crystalline MoSbN2 in contact with a-ZrO2, interfacial oxygen 2 nm⁻²
functional: ML-r²SCAN
remark: a learned potential made the glass; this method failed a lab check
metal gate effective work function: 4.27 eV

largely disordered Au3Al in contact with a-ZrO2
functional: ML-r²SCAN
remark: a learned potential made the glass; this method failed a lab check
metal gate effective work function: 4.18 eV

CdTl in contact with a-HfO2
functional: ML-r²SCAN
remark: a learned potential made the glass; this method failed a lab check
metal gate effective work function: 3.82 eV

Zn in contact with a-Al2O3
functional: ML-r²SCAN
remark: a learned potential made the glass; this method failed a lab check
metal gate effective work function: 3.88 eV

Cd3Ga in contact with a-HfSiO4
functional: ML-r²SCAN
remark: a learned potential made the glass; this method failed a lab check
metal gate effective work function: 4.06 eV

crystalline MoVC2 on amorphous ZrO2
functional: ML-r²SCAN
remark: a learned potential made the glass; this method failed a lab check
metal gate effective work function: 4.30 eV

crystalline IrAlC2 on amorphous Al2O3
functional: ML-r²SCAN
remark: a learned potential made the glass; this method failed a lab check
metal gate effective work function: 4.15 eV

LuTa on amorphous ZrO2 with 2 O/nm² between them
functional: ML-r²SCAN
remark: a learned potential made the glass; this method failed a lab check
metal gate effective work function: 3.54 eV

crystalline NbRe in contact with a-SiO2
functional: ML-r²SCAN
remark: a learned potential made the glass; this method failed a lab check
metal gate effective work function: 4.11 eV

Be3W in contact with a-ZrO2
functional: ML-r²SCAN
remark: a learned potential made the glass; this method failed a lab check
metal gate effective work function: 3.82 eV

Al3Zr in contact with a-SiO2
functional: ML-r²SCAN
remark: a learned potential made the glass; this method failed a lab check
metal gate effective work function: 3.95 eV

Bi3Zr on amorphous HfO2
functional: ML-r²SCAN
remark: a learned potential made the glass; this method failed a lab check
metal gate effective work function: 3.92 eV

crystalline Ti3Pt in contact with a-HfO2
functional: ML-r²SCAN
remark: a learned potential made the glass; this method failed a lab check
metal gate effective work function: 3.71 eV

Pt3Tc in contact with a-HfO2
functional: ML-r²SCAN
remark: a learned potential made the glass; this method failed a lab check
metal gate effective work function: 4.83 eV

V3Bi in contact with a-HfO2
functional: ML-r²SCAN
remark: a learned potential made the glass; this method failed a lab check
metal gate effective work function: 3.96 eV

Ni3Zr in contact with a-HfSiO4, interfacial oxygen 7 nm⁻²
functional: ML-r²SCAN
remark: a learned potential made the glass; this method failed a lab check
metal gate effective work function: 4.64 eV

Ir3Y on amorphous HfO2
functional: ML-r²SCAN
remark: a learned potential made the glass; this method failed a lab check
metal gate effective work function: 3.95 eV

PtZn on amorphous HfSiO4
functional: ML-r²SCAN
remark: a learned potential made the glass; this method failed a lab check
metal gate effective work function: 4.42 eV

Zr3Fe in contact with a-Al2O3, interfacial oxygen 2 nm⁻²
functional: ML-r²SCAN
remark: a learned potential made the glass; this method failed a lab check
metal gate effective work function: 3.63 eV

AlSn in contact with a-ZrO2
functional: ML-r²SCAN
remark: a learned potential made the glass; this method failed a lab check
metal gate effective work function: 3.73 eV

SrY in contact with a-Al2O3
functional: ML-r²SCAN
remark: a learned potential made the glass; this method failed a lab check
metal gate effective work function: 3.26 eV

RuW in contact with a-SiO2
functional: ML-r²SCAN
remark: a learned potential made the glass; this method failed a lab check
metal gate effective work function: 4.19 eV

WBi in contact with a-ZrO2
functional: ML-r²SCAN
remark: a learned potential made the glass; this method failed a lab check
metal gate effective work function: 4.28 eV

RuW in contact with a-HfSiO4
functional: ML-r²SCAN
remark: a learned potential made the glass; this method failed a lab check
metal gate effective work function: 4.38 eV